{"formula": "crystalline NiPt on amorphous HfO2", "xc": "ML-DFT-r2SCAN", "remark": "a learned potential made the glass", "unrelaxed work of separation [J/m²]": 1.42}
{"formula": "In3Ti on an a-ZrO2 substrate, interfacial oxygen 4.5 nm⁻²", "xc": "ML-DFT-r2SCAN", "remark": "a learned potential made the glass", "unrelaxed work of separation [J/m²]": 2.76}
{"formula": "Au3Nb on an a-Al2O3 substrate", "xc": "ML-DFT-r2SCAN", "remark": "a learned potential made the glass", "unrelaxed work of separation [J/m²]": 0.67}
{"formula": "PtTl on an a-ZrO2 substrate", "xc": "ML-DFT-r2SCAN", "remark": "a learned potential made the glass", "unrelaxed work of separation [J/m²]": 0.34}
{"formula": "crystalline HfTi on an a-HfSiO4 substrate", "xc": "ML-DFT-r2SCAN", "remark": "a learned potential made the glass", "unrelaxed work of separation [J/m²]": 3.40}
{"formula": "crystalline Ti3VN4 on amorphous SiO2", "xc": "ML-DFT-r2SCAN", "remark": "a learned potential made the glass", "unrelaxed work of separation [J/m²]": 0.70}
{"formula": "FeIr on an a-ZrO2 substrate", "xc": "ML-DFT-r2SCAN", "remark": "a learned potential made the glass", "unrelaxed work of separation [J/m²]": 2.20}
{"formula": "crystalline Ta3Pd on an a-HfO2 substrate", "xc": "ML-DFT-r2SCAN", "remark": "a learned potential made the glass", "unrelaxed work of separation [J/m²]": 3.32}
{"formula": "Sb3V on an a-SiO2 substrate", "xc": "ML-DFT-r2SCAN", "remark": "a learned potential made the glass", "unrelaxed work of separation [J/m²]": 0.04}
{"formula": "AgRe on an a-HfSiO4 substrate", "xc": "ML-DFT-r2SCAN", "remark": "a learned potential made the glass", "unrelaxed work of separation [J/m²]": 0.39}
{"formula": "Sb3Ir on an a-ZrO2 substrate, interfacial oxygen 2 nm⁻²", "xc": "ML-DFT-r2SCAN", "remark": "a learned potential made the glass", "unrelaxed work of separation [J/m²]": 1.31}
{"formula": "IrTi on an a-Al2O3 substrate, interfacial oxygen 4.5 nm⁻²", "xc": "ML-DFT-r2SCAN", "remark": "a learned potential made the glass", "unrelaxed work of separation [J/m²]": 3.04}
{"formula": "crystalline Zr3MgC4 on amorphous ZrO2 with 2 O/nm² between them", "xc": "ML-DFT-r2SCAN", "remark": "a learned potential made the glass", "unrelaxed work of separation [J/m²]": 4.11}
{"formula": "Nb3Cd on an a-SiO2 substrate", "xc": "ML-DFT-r2SCAN", "remark": "a learned potential made the glass", "unrelaxed work of separation [J/m²]": 0.78}
{"formula": "crystalline Ta3ScN4 on an a-Al2O3 substrate", "xc": "ML-DFT-r2SCAN", "remark": "a learned potential made the glass", "unrelaxed work of separation [J/m²]": 1.23}
{"formula": "AgSn on amorphous Al2O3", "xc": "ML-DFT-r2SCAN", "remark": "a learned potential made the glass", "unrelaxed work of separation [J/m²]": 0.39}
{"formula": "crystalline NbScN2 on an a-ZrO2 substrate, interfacial oxygen 2 nm⁻²", "xc": "ML-DFT-r2SCAN", "remark": "a learned potential made the glass", "unrelaxed work of separation [J/m²]": 4.06}
{"formula": "crystalline Ta3HfN4 on an a-SiO2 substrate", "xc": "ML-DFT-r2SCAN", "remark": "a learned potential made the glass", "unrelaxed work of separation [J/m²]": 0.54}
{"formula": "crystalline IrRu on an a-HfO2 substrate", "xc": "ML-DFT-r2SCAN", "remark": "a learned potential made the glass", "unrelaxed work of separation [J/m²]": 1.53}
{"formula": "TaW on an a-Al2O3 substrate", "xc": "ML-DFT-r2SCAN", "remark": "a learned potential made the glass", "unrelaxed work of separation [J/m²]": 2.92}
{"formula": "WAl on an a-ZrO2 substrate", "xc": "ML-DFT-r2SCAN", "remark": "a learned potential made the glass", "unrelaxed work of separation [J/m²]": 2.34}
{"formula": "crystalline Mo on an a-ZrO2 substrate, interfacial oxygen 2 nm⁻²", "xc": "ML-DFT-r2SCAN", "remark": "a learned potential made the glass", "unrelaxed work of separation [J/m²]": 2.60}
{"formula": "crystalline ZrC on an a-Al2O3 substrate", "xc": "ML-DFT-r2SCAN", "remark": "a learned potential made the glass", "unrelaxed work of separation [J/m²]": 1.63}
{"formula": "AlSc on amorphous Al2O3 with 2 O/nm² between them", "xc": "ML-DFT-r2SCAN", "remark": "a learned potential made the glass", "unrelaxed work of separation [J/m²]": 2.89}
{"formula": "crystalline V3TaN4 on an a-HfO2 substrate", "xc": "ML-DFT-r2SCAN", "remark": "a learned potential made the glass", "unrelaxed work of separation [J/m²]": 1.95}
{"formula": "AuNb on an a-SiO2 substrate", "xc": "ML-DFT-r2SCAN", "remark": "a learned potential made the glass", "unrelaxed work of separation [J/m²]": 0.27}
{"formula": "IrPt on an a-SiO2 substrate", "xc": "ML-DFT-r2SCAN", "remark": "a learned potential made the glass", "unrelaxed work of separation [J/m²]": 0.39}
{"formula": "largely disordered NbTl on an a-HfO2 substrate", "xc": "ML-DFT-r2SCAN", "remark": "a learned potential made the glass", "unrelaxed work of separation [J/m²]": 1.07}
{"formula": "LaGa on an a-HfO2 substrate", "xc": "ML-DFT-r2SCAN", "remark": "a learned potential made the glass", "unrelaxed work of separation [J/m²]": 2.84}
{"formula": "crystalline Zr3HfN4 on amorphous Al2O3", "xc": "ML-DFT-r2SCAN", "remark": "a learned potential made the glass", "unrelaxed work of separation [J/m²]": 1.28}
{"formula": "IrW on amorphous Al2O3", "xc": "ML-DFT-r2SCAN", "remark": "a learned potential made the glass", "unrelaxed work of separation [J/m²]": 2.32}
{"formula": "crystalline Rh3Nb on amorphous Al2O3 with 7 O/nm² between them", "xc": "ML-DFT-r2SCAN", "remark": "a learned potential made the glass", "unrelaxed work of separation [J/m²]": 2.64}